Rough figures, taken from calculations and perturbed at random

When a carbon atom occupying an aluminum site paired with carbon at an aluminum site in α-Al2O3 is calculated with approximate HSE06 (remark: C_Al–C_Al(-4) may not be converged; the host may rearrange around C_Al(-3)), the pair binding energy at total charge -4 is 4.36 eV.
We ran approximate HSE06 on the Be_Si-F_i pair in 4H-SiC (remark: Be_Si–F_i can rearrange into a lower defect) and found that its complex binding energy, Be_Si(-1) + F_i(+1) → Be_Si–F_i(0) is 2.89 eV.
When Mg on Hf's site next to Ti on Hf's site in HfO2 [Pca21] is calculated with approximate HSE06, the fixed-charge binding energy (q = -2) is 0.49 eV.
When an Al_Ga substitution next to oxygen substituting for nitrogen in wurtzite GaN is calculated with approximate HSE06, the neutral-state association energy is -0.27 eV.
We ran approximate HSE06 on the V_Ca-V_F pair in fluorite CaF2 (remark: the host may rearrange around v_Ca(0)) and found that its binding energy (positive if they attract) (between neutral defects) is 7.62 eV.
When a single Ca atom replacing Al in the first coordination shell of a single Mg atom replacing Al in wurtzite AlN is calculated with approximate HSE06, the binding energy for E_F pinned at the valence band's top is 0.46 eV.
We ran approximate HSE06 on an Al_Ga substitution next to Al in place of one Zn atom in InGaZnO4 [P2/m] (an ordered alloy) and found that its association energy for Al_Ga(0) + Al_Zn(+1) → Al_Ga–Al_Zn(+1) is -0.08 eV.
We ran approximate HSE06 on Cl substituting for S immediately neighbouring an empty S lattice site in molybdenite (MoS2) [P63/mmc] (remark: Cl_S–v_S(+1) has its parts in two layers) and found that its energy gain upon Cl_S(+1) + v_S(0) → Cl_S–v_S(+1) is 0.1 eV.
We ran approximate HSE06 on a single O vacancy as a nearest neighbour of Al at a site normally held by Si in zircon-type HfSiO4 and found that its binding energy (positive if they attract) (Al_Si(-1) + v_O(+2) → Al_Si–v_O(+1)) is 1.29 eV.
When Si substituting for Zr with Si on the Zr sublattice as its nearest neighbour in monoclinic ZrO2 [P21/c] is calculated with approximate HSE06, the binding energy in the neutral charge state is 0.77 eV.
When the F_O-Sr_Hf complex in HfZrO4 [Pc] (an ordered alloy) is calculated with approximate HSE06 (remark: the host may rearrange around F_O–Sr_Hf(+1)), the binding energy (positive if they attract) (F_O(+1) + Sr_Hf(0) → F_O–Sr_Hf(+1)) is 0.3 eV.
We ran approximate HSE06 on a complex of a vacancy on the Zn site and a vacant Zn site in wurtzite ZnO [P63mc] and found that its fixed-charge binding energy for v_Zn(-2) + v_Zn(-1) → v_Zn–v_Zn(-3) is -0.05 eV.